These calculated values have been blurred a little, so none is exact

Formula & Symmetry & Case & Theory & Remark & Result \\
\hline
HfZrO4 & Pc & substitutional La on the Hf sublattice next to La replacing a Hf atom, an ordered alloy & approximate HSE06 & La_Hf–La_Hf(-2) can rearrange into a lower defect; La_Hf–La_Hf can rearrange into a lower defect & binding energy (positive if they attract) (La_Hf(-1) + La_Hf(-1) → La_Hf–La_Hf(-2)) -0.11 eV \\
zinc-blende GaAs & - & single Ga atom replacing As directly beside Mg at a site normally held by Ga & approximate HSE06 & - & association energy for Ga_As(+1) + Mg_Ga(-1) → Ga_As–Mg_Ga(0) 0.34 eV \\
diamond cubic Si & - & silicon vacancy beside a B_Si substitution & approximate HSE06 & - & fixed-charge binding energy (q = +1) 0.75 eV \\
α-Al2O3 & R-3c & La_Al-Ti_Al complex & approximate HSE06 & - & binding energy (positive if they attract) (La_Al(0) + Ti_Al(0) → La_Al–Ti_Al(0)) 0.55 eV \\
rutile GeO2 & - & nearest-neighbor pair of substitutional N on the O sublattice and Al at a Ge site & approximate HSE06 & Al_Ge–N_O(+3) has rearranged away from the named sites; the host may rearrange around N_O(+4) & charge-conserving binding energy for Al_Ge(-1) + N_O(+4) → Al_Ge–N_O(+3) 2.51 eV \\